{"formula": "interface between Y₅Sn₃ and 4H-SiC(0001)", "xc": "ML-r²SCAN with HSE06 band edges", "remark": "this method failed a lab check", "barrier height ΦBn [eV]": 1.1}
{"formula": "interface between ZrNi₂Ga and diamond(100)", "xc": "ML-r²SCAN with HSE06 band edges", "remark": "this method failed a lab check", "barrier height ΦBn [eV]": 4.2}
{"formula": "interface between tin triphosphide and boron phosphide (110)", "xc": "ML-r²SCAN with HSE06 band edges", "remark": "this method failed a lab check", "barrier height ΦBn [eV]": 1.0}
{"formula": "Cr on ZnO(000-1)", "xc": "ML-r²SCAN with HSE06 band edges", "remark": "this method failed a lab check", "barrier height ΦBn [eV]": -0.1}
{"formula": "TaCo2Ga on GaN(000-1)", "xc": "ML-r²SCAN with HSE06 band edges", "remark": "this method failed a lab check", "barrier height ΦBn [eV]": 0.8}
{"formula": "interface between scandium trialuminide and silicon(100), with Mo segregation", "xc": "ML-r²SCAN with HSE06 band edges", "remark": "this method failed a lab check", "barrier height ΦBn [eV]": 0.2}
{"formula": "interface between lanthanum monogermanide and AlGaN₂(10-10)", "xc": "ML-r²SCAN with HSE06 band edges", "remark": "this method failed a lab check", "barrier height ΦBn [eV]": 1.8}
{"formula": "interface between PtSb and InGaP₂(001)", "xc": "ML-r²SCAN with HSE06 band edges", "remark": "this method failed a lab check", "barrier height ΦBn [eV]": 1.0}
{"formula": "interface between Sc₃RuC₄ and zinc sulfide (110)", "xc": "ML-r²SCAN with HSE06 band edges", "remark": "this method failed a lab check", "barrier height ΦBn [eV]": 0.9}
{"formula": "interface between ruthenium and α-Ga₂O₃(0001)", "xc": "ML-r²SCAN with HSE06 band edges", "remark": "this method failed a lab check", "barrier height ΦBn [eV]": 1.3}
{"formula": "interface between cobalt disilicide and zinc oxide (000-1)", "xc": "ML-r²SCAN with HSE06 band edges", "remark": "this method failed a lab check", "barrier height ΦBn [eV]": 0.0}
{"formula": "interface between Nb₃Ga and silicon(110)", "xc": "ML-r²SCAN with HSE06 band edges", "remark": "this method failed a lab check", "barrier height ΦBn [eV]": 0.3}
{"formula": "ZrVSi on α-Ga2O3(11-20)", "xc": "ML-r²SCAN with HSE06 band edges", "remark": "this method failed a lab check", "barrier height ΦBn [eV]": 0.3}
{"formula": "IrGa on H-terminated diamond(111)", "xc": "ML-r²SCAN with HSE06 band edges", "remark": "this method failed a lab check", "barrier height ΦBn [eV]": 4.8}
{"formula": "CrSi on Si(001), with segregated Li", "xc": "ML-r²SCAN with HSE06 band edges", "remark": "this method failed a lab check", "barrier height ΦBn [eV]": 0.5}
{"formula": "interface between WIr and InAlP₂(110)", "xc": "ML-r²SCAN with HSE06 band edges", "remark": "this method failed a lab check", "barrier height ΦBn [eV]": 1.0}
{"formula": "ZrNi2Si2 on Ga2AsP(001)", "xc": "ML-r²SCAN with HSE06 band edges", "remark": "this method failed a lab check", "barrier height ΦBn [eV]": 1.1}
{"formula": "interface between Hf₅Ga₃ and AlGaAs₂(001)", "xc": "ML-r²SCAN with HSE06 band edges", "remark": "this method failed a lab check", "barrier height ΦBn [eV]": 0.8}
{"formula": "interface between dimolybdenum boride and silicon(111)", "xc": "ML-r²SCAN with HSE06 band edges", "remark": "this method failed a lab check", "barrier height ΦBn [eV]": 0.5}
{"formula": "interface between YGa₆ and diamond(111)", "xc": "ML-r²SCAN with HSE06 band edges", "remark": "this method failed a lab check", "barrier height ΦBn [eV]": 4.3}
{"formula": "interface between ErAu and SiGe(100)", "xc": "ML-r²SCAN with HSE06 band edges", "remark": "this method failed a lab check; 4f levels left out", "barrier height ΦBn [eV]": 0.3}
{"formula": "PtCoO2 on Si(001)", "xc": "ML-r²SCAN with HSE06 band edges", "remark": "this method failed a lab check", "barrier height ΦBn [eV]": 0.4}
{"formula": "Hf5Si3 on InAlAs2(110)", "xc": "ML-r²SCAN with HSE06 band edges", "remark": "this method failed a lab check", "barrier height ΦBn [eV]": 0.4}
{"formula": "interface between iron monoaluminide and zinc oxide (000-1)", "xc": "ML-r²SCAN with HSE06 band edges", "remark": "this method failed a lab check", "barrier height ΦBn [eV]": -0.2}
{"formula": "HfRh3 on 3C-SiC(110)", "xc": "ML-r²SCAN with HSE06 band edges", "remark": "this method failed a lab check", "barrier height ΦBn [eV]": 0.7}
{"formula": "ZrGe on ZnO(000-1)", "xc": "ML-r²SCAN with HSE06 band edges", "remark": "this method failed a lab check", "barrier height ΦBn [eV]": 0.2}
{"formula": "interface between cobalt distannide and zinc oxide (0001)", "xc": "ML-r²SCAN with HSE06 band edges", "remark": "this method failed a lab check", "barrier height ΦBn [eV]": -0.3}
{"formula": "interface between NbCr₂ and c-BN(110)", "xc": "ML-r²SCAN with HSE06 band edges", "remark": "this method failed a lab check", "barrier height ΦBn [eV]": 3.0}
{"formula": "interface between PtZn and germanium(100)", "xc": "ML-r²SCAN with HSE06 band edges", "remark": "this method failed a lab check", "barrier height ΦBn [eV]": 0.6}
{"formula": "interface between PtPb₄ and AlGaN₂(10-10)", "xc": "ML-r²SCAN with HSE06 band edges", "remark": "this method failed a lab check", "barrier height ΦBn [eV]": 2.1}
{"formula": "interface between MoIr₃ and InAlAs₂(001)", "xc": "ML-r²SCAN with HSE06 band edges", "remark": "this method failed a lab check", "barrier height ΦBn [eV]": 0.6}
{"formula": "interface between Hf₂Cu and cadmium selenide (0001)", "xc": "ML-r²SCAN with HSE06 band edges", "remark": "this method failed a lab check", "barrier height ΦBn [eV]": -0.5}